Calculated results with some random noise added

compound & case & theory & association energy for Ge$_{Si}^{0}$ + V$_{Si}^{+1}$ ⇌ (Ge$_{Si}$–V$_{Si}$)$^{+1}$ (> 0 is attractive) [eV] \\
\hline
diamond cubic silicon & Ge–vacancy pair & approximate HSE06 & 0.57 \\